Estimates, from a fitted model

For each compound: ML-estimated total thermal conductivity [W/(m K)]; ML-estimated bulk modulus [GPa]; ML-estimated Young's modulus [gigapascals]; ML-estimated linear thermal expansion coefficient [10⁻⁶ K⁻¹]; ML-estimated formation energy [eV/atom]
Dy₃SbMoS₉, 1.00, 53, 62, 11, -1.4
lanthanum calcium telluride (La₂.₇Ca₀.₃Te₄), 0.79, 55, 64, 15, -1.8
cesium chromium fluoride (CsCr₂F₅) [I4/mcm], 1.53, 43.2, 54, 19, -2.8
Cu₂.₅₅Co₀.₄₅N₀.₉₈O₀.₀₅, 3.33, 130, 110, 13, 0.12
Eu3In5O12, 5.4, 158, 170, 7.7, -2.5
ruthenium germanide (RuGe₂), 6.1, 169, 220, 10, -0.27
SrLiF3, 3.51, 79, 110, 26, -3.8
Rb13Bi3Cl2O10, 0.74, 21.7, 26, 28, -1.6